Neural-network predictions for real and hypothetical materials

- a-Si0.7Sr0.3O1.58N0.08: ML-r2SCAN+rVV10 (remark: a learned potential made the glass) mass density (ρ) 3.11 g/cm^3
- Ba2CuGa4Sn3 (P-4m2): ML-DFT-r2SCAN plasma energy ħω_p 3.84 eV
- Rb2(NO2)F (Pbca): ML-DFT-r2SCAN clamped-ion permittivity ε∞ computed with the r2SCAN functional 2.15
- Mn2CrS6 (C2/m): ML-DFT-HSE06 estimated Eg 0.00 eV
- crystalline Y3Ti deposited on a-Al2O3: ML-DFT-r2SCAN (remark: a learned potential made the glass; this method failed a lab check) effective gate work function φm,eff 3.29 eV
- Zr3Au on AlAs(001): ML-DFT-r2SCAN interfacial energy σ 0.06 J m-2
- β-Al0.5In0.25Ga1.25O3/β-Al0.75Ga1.25O3 on β-Al1.25In0.25Ga0.5O3(001): an ML model of a dielectric-dependent hybrid + SOC (remark: this method failed a lab check) barrier height for electrons going from the first layer to the second layer 0.49 eV
- Pnma HfSi(001) on I4/mmm NbGa3(101): ML-r2SCAN+rVV10 (remark: this method failed a lab check) work of separation 2.89 J m-2